Estimates from a network trained on simulations for known or invented materials (not calculations):

We ran ML-r2SCAN with HSE06's shift on amorphous Al92Fe8 oxide (remark: a learned potential made the glass; this method failed a lab check) and found that its estimated Tauc bandgap Eg is 4.46 eV.
We ran ML-r2SCAN with HSE06's shift on a-NbAsTe (atomic ratio Nb:As:Te = 40:24:36) (remark: a learned potential made the glass; this method failed a lab check) and found that its estimated Tauc bandgap Eg is 1.62 eV.
We ran ML-r2SCAN with HSE06's shift on amorphous Ca54Si46 oxynitride with 37% N (remark: a learned potential made the glass; this method failed a lab check) and found that its estimated Tauc bandgap Eg is 4.59 eV.
When amorphous Zr39K30Sb25In6 oxide is calculated with ML-r2SCAN with HSE06's shift (remark: a learned potential made the glass; this method failed a lab check), the estimated Tauc bandgap Eg is 4.48 eV.
We ran ML-r2SCAN with HSE06's shift on amorphous B64Si25Al11 oxide (remark: a learned potential made the glass; this method failed a lab check) and found that its estimated Tauc bandgap Eg is 7.71 eV.
When amorphous Ti73S27 oxide is calculated with ML-r2SCAN with HSE06's shift (remark: a learned potential made the glass; this method failed a lab check), the estimated Tauc bandgap Eg is 4.03 eV.
When a-Y–Lu–Hf–O (23.2 at.% Y, 8.5 at.% Lu, 6.9 at.% Hf and 61.4 at.% O) is calculated with ML-r2SCAN with HSE06's shift (remark: a learned potential made the glass; this method failed a lab check), the estimated Tauc bandgap Eg is 5.30 eV.
When amorphous Al73B27 oxynitride with 24% N is calculated with ML-r2SCAN with HSE06's shift (remark: a learned potential made the glass; this method failed a lab check), the estimated Tauc bandgap Eg is 5.29 eV.
We ran ML-r2SCAN with HSE06's shift on amorphous Sc86Ni14 oxide (remark: a learned potential made the glass; this method failed a lab check) and found that its estimated Tauc bandgap Eg is 4.87 eV.
When a-Si–La–O (29.1 at.% Si, 5.1 at.% La and 65.8 at.% O) is calculated with ML-r2SCAN with HSE06's shift (remark: a learned potential made the glass; this method failed a lab check), the estimated Tauc bandgap Eg is 6.61 eV.
We ran ML-r2SCAN with HSE06's shift on a-Si–K–O (32.1 at.% Si, 2.4 at.% K and 65.5 at.% O) (remark: a learned potential made the glass; this method failed a lab check) and found that its estimated Tauc bandgap Eg is 7.56 eV.
We ran ML-r2SCAN with HSE06's shift on a-NbAsTeS (atomic ratio Nb:As:Te:S = 16:19:40:25) (remark: a learned potential made the glass; this method failed a lab check) and found that its estimated Tauc bandgap Eg is 0.93 eV.
We ran ML-r2SCAN with HSE06's shift on amorphous Mo52Al23Mg18Ta7 oxide (remark: a learned potential made the glass; this method failed a lab check) and found that its estimated Tauc bandgap Eg is 4.19 eV.
We ran ML-r2SCAN with HSE06's shift on a-Si–Al–O–N (25.2 at.% Si, 10.8 at.% Al, 58.9 at.% O and 5.1 at.% N) (remark: a learned potential made the glass; this method failed a lab check) and found that its estimated Tauc bandgap Eg is 6.27 eV.
When a-La–Al–Hf–O–N (21.8 at.% La, 12.6 at.% Al, 9.2 at.% Hf, 29.3 at.% O and 27.1 at.% N) is calculated with ML-r2SCAN with HSE06's shift (remark: a learned potential made the glass; this method failed a lab check), the estimated Tauc bandgap Eg is 3.28 eV.
When a-GeTeS (atomic ratio Ge:Te:S = 17:54:29) is calculated with ML-r2SCAN with HSE06's shift (remark: a learned potential made the glass; this method failed a lab check), the estimated Tauc bandgap Eg is 0.81 eV.
We ran ML-r2SCAN with HSE06's shift on a-Zn–W–Si–O (14.4 at.% Zn, 11.6 at.% W, 8.2 at.% Si and 65.8 at.% O) (remark: a learned potential made the glass; this method failed a lab check) and found that its estimated Tauc bandgap Eg is 4.39 eV.
When a-Hf–Ta–La–O (14.9 at.% Hf, 11.7 at.% Ta, 5.8 at.% La and 67.6 at.% O) is calculated with ML-r2SCAN with HSE06's shift (remark: a learned potential made the glass; this method failed a lab check), the estimated Tauc bandgap Eg is 5.00 eV.
We ran ML-r2SCAN with HSE06's shift on amorphous Si57B16La15Ti12 oxide (remark: a learned potential made the glass; this method failed a lab check) and found that its estimated Tauc bandgap Eg is 4.75 eV.
We ran ML-r2SCAN with HSE06's shift on amorphous Ti58Zr27K15 oxide (remark: a learned potential made the glass; this method failed a lab check) and found that its estimated Tauc bandgap Eg is 4.25 eV.
When a-Si–Y–O (21.1 at.% Si, 14.7 at.% Y and 64.2 at.% O) is calculated with ML-r2SCAN with HSE06's shift (remark: a learned potential made the glass; this method failed a lab check), the estimated Tauc bandgap Eg is 6.42 eV.
We ran ML-r2SCAN with HSE06's shift on a-Sr–Zr–O (21 at.% Sr, 19.4 at.% Zr and 59.7 at.% O) (remark: a learned potential made the glass; this method failed a lab check) and found that its estimated Tauc bandgap Eg is 5.18 eV.
We ran ML-r2SCAN with HSE06's shift on a-SiSbTeSe (atomic ratio Si:Sb:Te:Se = 23:35:5:37) (remark: a learned potential made the glass; this method failed a lab check) and found that its estimated Tauc bandgap Eg is 0.85 eV.
When a-AgAsSe (atomic ratio Ag:As:Se = 5:7:88) is calculated with ML-r2SCAN with HSE06's shift (remark: a learned potential made the glass; this method failed a lab check), the estimated Tauc bandgap Eg is 1.16 eV.